* GaPd12Rh3 in #123: ML-r2SCAN ε2 at 0.75 eV excluding the intraband (Drude) term 84
* Al2GaCuSr in #107: ML-r2SCAN Poisson ratio 0.218